Surrogate-model predictions

| Crystal | Functional | Remark | Interfacial work of separation [J m⁻²] |
|---|---|---|---|
| SiO2(100) (P41212) covered by In(001) (I4/mmm) | surrogate r²SCAN+rVV10 | this method failed a lab check: work of separation | 1.63 |
| Na2Te(110) (Fm-3m) covered by NdHg(110) (Pm-3m) | surrogate r²SCAN+rVV10 | this method failed a lab check: work of separation | 0.89 |
| Ta2Si(101) (I4/mcm) covered by LiPb(10-11) (R-3m) | surrogate r²SCAN+rVV10 | - | 2.03 |
| P4/mcc TaTe4(100) on C2/m Ga2O3(100) | surrogate r²SCAN+rVV10 | this method failed a lab check: work of separation | 0.32 |
| Pm-3m ScPt3(110) on P42/mnm Bi2MgO6(110) | surrogate r²SCAN+rVV10 | this method failed a lab check: work of separation | 4.03 |
| Mg(0001) on Y2SiO5(001) (X2 oxyorthosilicate structure) | surrogate r²SCAN+rVV10 | this method failed a lab check: a work of adhesion's change between two substrates | 0.8 |
| SrCu2O2(100) (I41/amd) covered by Pt(111) (Fm-3m) | surrogate r²SCAN+rVV10 | this method failed a lab check: work of separation | 1.83 |
| Rb2CaH4(001) (I4/mmm) covered by Ta(110) (Im-3m) | surrogate r²SCAN+rVV10 | this method failed a lab check: work of separation | 0.55 |
| SrZnO2(100) (Pnma) covered by PtSi(011) (Pnma) | surrogate r²SCAN+rVV10 | this method failed a lab check: work of separation | 1.99 |
| CaIn2P2(0001) (P63/mmc) covered by ZnAl2S4(111) (Fd-3m) | surrogate r²SCAN+rVV10 | - | 1.36 |
| TiSi2(001) (Fddd) covered by PtSb(10-11) (P63/mmc) | surrogate r²SCAN+rVV10 | - | 3.14 |
| LaOCl(001) (P4/nmm) covered by LiPd(10-10) (P-6m2) | surrogate r²SCAN+rVV10 | this method failed a lab check: work of separation | 0.72 |
| film of Mo(110) on TiAl-ended Ti3AlN(001) | surrogate r²SCAN+rVV10 | this method has passed no lab check, and failed one on pairs that react | 3.92 |
| In(110) (I4/mmm) covered by Cr3C(001) (Pnma) | surrogate r²SCAN+rVV10 | - | 3.1 |
| Co2Al9(011) (P21/c) covered by Pt6Si5(001) (P21/m) | surrogate r²SCAN+rVV10 | - | 3.73 |
| SnF3(100) (Fm-3m) covered by Pd(100) (Fm-3m) | surrogate r²SCAN+rVV10 | this method failed a lab check: work of separation | 0.63 |
| FeF2(110) (P42/mnm) covered by ThN(100) (Fm-3m) | surrogate r²SCAN+rVV10 | this method failed a lab check: work of separation | 2.27 |
| Ti3Se4(10-10) (P63/m) covered by PdTe2(0001) (P-3m1) | surrogate r²SCAN+rVV10 | - | 1.17 |
| InGaAs2(001) (P-4m2) [zincblende (100)] covered by PdHg(101) (P4/mmm) | surrogate r²SCAN+rVV10 | this method failed a lab check: work of separation | 1.21 |
| Pnma PtGe(101) on P63/m Si3N4(10-10) | surrogate r²SCAN+rVV10 | this method failed a lab check: work of separation | 2.36 |
| Rh2O3(100) (Pbcn) covered by TbMg(100) (Pm-3m) | surrogate r²SCAN+rVV10 | this method failed a lab check: work of separation | 5.24 |
| Ag3Sn(021) (Pmmn) covered by HfRu(110) (Pm-3m) | surrogate r²SCAN+rVV10 | - | 2.78 |
| Fm-3m LaTe(100) on C2/m Ni3Sn4(001) | surrogate r²SCAN+rVV10 | - | 1.39 |
| TaRuSb(110) (F-43m) covered by AuBr(001) (P42/ncm) | surrogate r²SCAN+rVV10 | - | 1.49 |
| YCuS2(001) (Pnma) covered by Sn(101) (I41/amd) | surrogate r²SCAN+rVV10 | this method failed a lab check: work of separation | 0.52 |
| film of CuPd(110) on Mo2N(101) | surrogate r²SCAN+rVV10 | this method has passed no lab check, and failed one on pairs that react | 3.24 |
| Fd-3m NdMg2(111) on Fm-3m ThN(111) | surrogate r²SCAN+rVV10 | - | 2.37 |
| TaO2(100) (P42/mnm) covered by TaIrTe4(001) (Pmn21) | surrogate r²SCAN+rVV10 | - | 0.28 |
| V3B2(201) (P4/mbm) covered by Nb4AlC3(0001) (P63/mmc) | surrogate r²SCAN+rVV10 | - | 5.11 |
| I4/mcm Mo2B(001) on Fm-3m AgBr(100) | surrogate r²SCAN+rVV10 | this method failed a lab check: work of separation | 1.83 |
| Nb3Pt(110) (Pm-3n) covered by Pd2B(101) (Pnnm) | surrogate r²SCAN+rVV10 | - | 4.16 |
| Pm-3m VTc(100) on I4/mmm WSi2(001) | surrogate r²SCAN+rVV10 | - | 5.05 |